Formula; Functional; Remark; V_t shift [V]
(Li,Zr)O_x-inserted amorphous SiO₂/HfO₂ at a cation dose of 10.9×10¹⁴ cm⁻² (50% Li, 50% Zr); ML-r²SCAN; "a learned potential made the glass; this method failed a lab check; the HfO2 is largely crystalline"; -0.561
amorphous SiO2/HfO2 with an oxide layer of 50% Lu and 50% Sc; ML-r²SCAN; "a learned potential made the glass; this method failed a lab check; the HfO2 is largely crystalline"; -0.188
amorphous SiO2/HfO2 with an oxide layer of 50% Sc and 50% Ti; ML-r²SCAN; "a learned potential made the glass; this method failed a lab check; the HfO2 is largely crystalline"; -0.070
a-SiO₂/(Ca,Sn)O_x/a-HfO₂ (Ca:Sn = 50:50 in the interlayer); ML-r²SCAN; "a learned potential made the glass; this method failed a lab check; the HfO2 is largely crystalline"; -0.467
a-SiO₂/(Ho,In)O_x/a-HfO₂ (Ho:In = 75:25 in the interlayer); ML-r²SCAN; "a learned potential made the glass; this method failed a lab check; the HfO2 is largely crystalline"; -0.281
a-SiO₂/(Hg,Th)O_x/a-HfO₂ (Hg:Th = 50:50 in the interlayer); ML-r²SCAN; "a learned potential made the glass; this method failed a lab check; the HfO2 is largely crystalline"; -0.637
a-SiO₂/(Sc,Nb)O_x/a-HfO₂ (Sc:Nb = 75:25 in the interlayer); ML-r²SCAN; "a learned potential made the glass; this method failed a lab check; the HfO2 is largely crystalline"; -0.095
a-SiO₂/(Pr,C)O_x/a-HfO₂ (Pr:C = 75:25 in the interlayer); ML-r²SCAN; "a learned potential made the glass; this method failed a lab check; the HfO2 is largely crystalline"; -0.564
a-SiO₂/(Ti,Y)O_x/a-HfO₂ (Ti:Y = 50:50 in the interlayer); ML-r²SCAN; "a learned potential made the glass; this method failed a lab check; the HfO2 is largely crystalline"; -0.182
a-SiO₂/(Sr,In)O_x/a-HfO₂ (Sr:In = 75:25 in the interlayer); ML-r²SCAN; "a learned potential made the glass; this method failed a lab check; the HfO2 is largely crystalline"; -0.985
amorphous SiO2/HfO2 with an oxide layer of 75% Ra and 25% U; ML-r²SCAN; "a learned potential made the glass; this method failed a lab check; the HfO2 is largely crystalline"; -0.772
a-SiO₂/(Mo,Tm)O_x/a-HfO₂ (Mo:Tm = 50:50 in the interlayer); ML-r²SCAN; "a learned potential made the glass; this method failed a lab check; the HfO2 is largely crystalline"; -0.130
a-SiO₂/(Ti,Gd)O_x/a-HfO₂ (Ti:Gd = 75:25 in the interlayer); ML-r²SCAN; "a learned potential made the glass; this method failed a lab check; the HfO2 is largely crystalline"; -0.142
amorphous SiO2/HfO2 with an oxide layer of 75% Sc and 25% Ce; ML-r²SCAN; "a learned potential made the glass; this method failed a lab check; the HfO2 is largely crystalline"; -0.304
a-SiO₂/(Pr,Be)O_x/a-HfO₂ (Pr:Be = 75:25 in the interlayer); ML-r²SCAN; "a learned potential made the glass; this method failed a lab check; the HfO2 is largely crystalline"; -0.487
stack with Ti oxide between amorphous SiO₂ and amorphous HfO₂ at a coverage of 10.9×10¹⁴ cations/cm²; ML-r²SCAN; "a learned potential made the glass; this method failed a lab check; the HfO2 is largely crystalline"; -0.090